Estimates, from a fitted model

compound | ML-estimated stiffness coefficient C11 [GPa]
Bi12Pd4Ce 95
Hf0.8O1.909Y0.2 357
Nd1.7Sr0.3O3 [P-3m1] 216
CuTiSb2 [P4/nmm] 149
Ni0.1Rh0.9 404
Al0.76Ga0.04Co6.32W0.88 279
Cr3Te2 [I4/mmm] 95
V3P 346
Sr0.89Ca0.11 18.4
Ir0.41Pt1.59 374
Co2CaSiTe2 155